| crystal | space group | theory | predicted band gap [eV] |
|---|---|---|---|
| orthorhombic ScHf$_{2}$Ni$_{4}$Al$_{4}$ | Immm | ML-r²SCAN | 0.00 |